Estimated by a model fitted to DFT

{"formula": "SrMg(100) (Pm3̄m) on a CsAgO(110) (I4/m) substrate", "xc": "surrogate r2SCAN+rVV10", "remark": "this method failed a lab check: work of separation", "separation work [J m⁻²]": 0.9}